Estimates from a network trained on simulations for real and hypothetical materials (not calculations)

Ga$_{3}$Cu$_{3}$O$_{4}$Se$_{2}$ (P6$_{3}$/mmc), vacant Cu site / ML-DFT-HSE06 (remark: further charges may be stable) / (0/-1) defect level above the top of the valence band: 0.1 eV
ordered CdTe$_{0.25}$Se$_{0.75}$ (Pmn2$_{1}$) / ML-HSE06+D3 / formation enthalpy: -0.6 eV per atom
tetragonal PbTiO$_{3}$(100)/GeAsSe(001) heterostructure / ML-r²SCAN+rVV10 with HSE06 band edges / valence-band offset (PbTiO$_{3}$ minus GeAsSe): 0.5 eV
two-layer MnWTe$_{4}$ / ML-r²SCAN+rVV10 (remark: this method failed a lab check) / work of separation: 0.35 J m⁻²